Al2GaSb3 (space group Cc), magnesium dopant on a gallium site by ML-hybrid DFT (HSE06) (remark: further charges may be stable) → (0/1-) charge transition level above the VBM 0.0 eV
NaN (space group P212121), Na vacancy by ML-hybrid DFT (HSE06) (remark: further charges may be stable) → (0/1-) charge transition level above the VBM 0.4 eV
AlOCl (space group Pmmn), oxygen-on-chlorine antisite by ML-hybrid DFT (HSE06) (remark: further charges may be stable) → (0/1-) charge transition level above the VBM 2.3 eV
TiBa3P3 (space group P21/c), silicon dopant on a phosphorus site by ML-hybrid DFT (HSE06) (remark: further charges may be stable) → (0/1-) charge transition level above the VBM 0.5 eV
SnHf2BaS6 (space group Pm), carbon dopant on a sulfur site by ML-DD-RSH-CAM (remark: further charges may be stable) → (0/1-) charge transition level above the VBM 0.5 eV
Y2K2SbP3S8 (space group Cc), strontium dopant on a potassium site by ML-r2SCAN with HSE06 band edges (remark: further charges may be stable) → (0/1-) charge transition level above the VBM 2.3 eV
MoAl2O6 (space group Pbcn), oxygen interstitial by ML-r2SCAN with HSE06 band edges (remark: further charges may be stable) → (0/1-) charge transition level above the VBM 2.5 eV
In2Sc4Si6O21 (space group I422), nickel dopant on an indium site by ML-r2SCAN with HSE06 band edges (remark: further charges may be stable) → (0/1-) charge transition level above the VBM 1.9 eV
Mn2O3 (space group Fdd2), platinum dopant on an oxygen site by ML-r2SCAN with HSE06 band edges (remark: further charges may be stable) → (0/1-) charge transition level above the VBM 1.6 eV
GaSm3S6 (space group Pnnm), sulfur-site vacancy by ML-r2SCAN with HSE06 band edges (remark: further charges may be stable; 4f levels left out) → (0/1-) charge transition level above the VBM 1.9 eV
GaBa2AgSe4 (space group I-42m), barium-site vacancy by ML-r2SCAN with HSE06 band edges (remark: further charges may be stable) → (0/1-) charge transition level above the VBM 0.2 eV
Ca2CuZn2P3 (space group P63/mmc), Ni on Zn's site by ML-hybrid DFT (HSE06) (remark: further charges may be stable) → (0/1-) charge transition level above the VBM 0.2 eV
ScSbS3 (space group R-3), O on Sb's site by ML-hybrid DFT (HSE06) (remark: further charges may be stable) → (0/1-) charge transition level above the VBM 0.1 eV
Sr7GeN6 (space group Pbcn), carbon dopant on a nitrogen site by ML-r2SCAN with HSE06 band edges (remark: further charges may be stable) → (0/1-) charge transition level above the VBM 1.5 eV
HgLi2SiSe4 (space group Pmn21), lithium-on-silicon antisite by ML-hybrid DFT (HSE06) (remark: further charges may be stable) → (0/1-) charge transition level above the VBM 1.0 eV
HgSbS (space group P21/c), scandium dopant on a sulfur site by ML-r2SCAN with HSE06 band edges (remark: further charges may be stable) → (0/1-) charge transition level above the VBM 0.5 eV